amorphous Na$_2$O/Al$_2$O$_3$-doped SiO$_2$ (6.1 mol% Na$_2$O and 5.6 mol% Al$_2$O$_3$)
functional: ML-r²SCAN+rVV10
remark: a learned potential made the glass
Young's modulus: 65 GPa

a-P$_{0.39}$Sc$_{0.31}$Si$_{0.3}$O$_{1.2}$N$_{0.56}$
functional: ML-r²SCAN+rVV10
remark: a learned potential made the glass
Young's modulus: 109 GPa